Machine-learning estimates, not calculations

With ML-predicted r2SCAN+rVV10, we obtain for Fm-3m Ac(110) on Pnnm OsSb2(110) (remark: this method failed a lab check: work of separation) an ideal work of separation of 2.6 J m⁻². With ML-predicted r2SCAN+rVV10, we obtain for P63/mmc AlTi4N3(0001) on Cmcm CrB(021) an ideal work of separation of 6.3 J m⁻². Calculations on silica(100) [P41212] with a V3Ge(110) overlayer with ML-predicted r2SCAN+rVV10 (remark: this method failed a lab check: work of separation) yield an ideal work of separation of 3.27 J m⁻². Calculations on Cu2SnTe3(010) with a TbZn(111) overlayer with ML-predicted r2SCAN+rVV10 yield an ideal work of separation of 2.47 J m⁻². Calculations on potassium tetrachloropalladate(II) (201) with a niobium iron antimonide (110) overlayer with ML-predicted r2SCAN+rVV10 yield an ideal work of separation of 0.9 J m⁻². With ML-predicted r2SCAN+rVV10, we obtain for P42/mnm CrO2(100) on I-42m Cu2CdGeTe4(110) (remark: this method failed a lab check: work of separation) an ideal work of separation of 1 J m⁻². Calculations on Pnnm CuSe2(010) on Pnma HfSi(110) with ML-predicted r2SCAN+rVV10 yield an ideal work of separation of 2.32 J m⁻². With ML-predicted r2SCAN+rVV10, we obtain for lead telluride (100) with a thallium(I) oxide (0001) overlayer an ideal work of separation of 0.4 J m⁻². Calculations on Nb3B2(111) with a palladium(111) overlayer with ML-predicted r2SCAN+rVV10 yield an ideal work of separation of 4.95 J m⁻². With ML-predicted r2SCAN+rVV10, we obtain for sodium magnesium fluoride (001) with a gadolinium orthogallate (100) overlayer an ideal work of separation of 2.15 J m⁻². Calculations on strontium pyroborate (001) with a CuRhO2(10-14) overlayer with ML-predicted r2SCAN+rVV10 yield an ideal work of separation of 0.59 J m⁻². With ML-predicted r2SCAN+rVV10, we obtain for dinickel silicide (001) with a Ti3Ge(110) overlayer an ideal work of separation of 3.9 J m⁻².